Estimates for ideal, clean interfaces

{"compound": "cubic SrHg (111) with a monoclinic Ni5Ge3 (110) overlayer", "method": "ML-estimated r2SCAN+rVV10", "work of separation (WoS) [J m-2]": 2}
{"compound": "cubic LaAlO3 (100) with a tetragonal TiGa3 (112) overlayer", "method": "ML-estimated r2SCAN+rVV10", "remark": "this method failed a lab check: work of separation", "work of separation (WoS) [J m-2]": 1.7}
{"compound": "tetragonal MoSi2 (001) with a tetragonal TaNi2 (112) overlayer", "method": "ML-estimated r2SCAN+rVV10", "work of separation (WoS) [J m-2]": 5}
{"compound": "Rh(111) on SrMoO3(110) (cubic perovskite structure)", "method": "ML-estimated r2SCAN+rVV10", "remark": "this method has passed no lab check, and failed one on pairs that react", "interfacial cleavage energy [J m-2]": 2.2}
{"compound": "cubic ScN (100) with a tetragonal MoSi2 (001) overlayer", "method": "ML-estimated r2SCAN+rVV10", "remark": "this method failed a lab check: work of separation", "work of separation (WoS) [J m-2]": 3.2}
{"compound": "P41212 SiO2(100) on I4/mcm BaTe2(112)", "method": "ML-estimated r2SCAN+rVV10", "work of separation (WoS) [J m-2]": 1.8}
{"compound": "tetragonal ZrO2 (001) with a cubic Co2FeAl (100) overlayer", "method": "ML-estimated r2SCAN+rVV10", "remark": "this method failed a lab check: work of separation", "work of separation (WoS) [J m-2]": 1.8}
{"compound": "tetragonal Ca4As2O (001) with a hexagonal BaAg5 (10-10) overlayer", "method": "ML-estimated r2SCAN+rVV10", "remark": "this method failed a lab check: work of separation", "work of separation (WoS) [J m-2]": 1}
{"compound": "P63/mmc Tl(0001) on I-42d SiO2(001)", "method": "ML-estimated r2SCAN+rVV10", "remark": "this method failed a lab check: work of separation", "work of separation (WoS) [J m-2]": 0.7}
{"compound": "orthorhombic Na2S5 (110) with a tetragonal Sn (100) overlayer", "method": "ML-estimated r2SCAN+rVV10", "remark": "this method failed a lab check: work of separation", "work of separation (WoS) [J m-2]": 0.4}
{"compound": "cubic PaAs (100) with a cubic Sr3SnO (100) overlayer", "method": "ML-estimated r2SCAN+rVV10", "work of separation (WoS) [J m-2]": 1.1}
{"compound": "tetragonal SmSF (001) with an orthorhombic MoO3 (100) overlayer", "method": "ML-estimated r2SCAN+rVV10", "work of separation (WoS) [J m-2]": 0.6}
{"compound": "orthorhombic Pd2B (010) with a tetragonal Ta2Ni (101) overlayer", "method": "ML-estimated r2SCAN+rVV10", "work of separation (WoS) [J m-2]": 4.5}
{"compound": "P-62m TaN(10-11) on Pm-3n Nb3Au(110)", "method": "ML-estimated r2SCAN+rVV10", "work of separation (WoS) [J m-2]": 4.3}
{"compound": "Pm-3m KMgF3(100) on P63mc PbI2(0001) [4H polytype]", "method": "ML-estimated r2SCAN+rVV10", "work of separation (WoS) [J m-2]": 0.2}
{"compound": "P4/mmm TiAl(101) on C2/m As2Te3(100)", "method": "ML-estimated r2SCAN+rVV10", "remark": "this method failed a lab check: work of separation", "work of separation (WoS) [J m-2]": 1.7}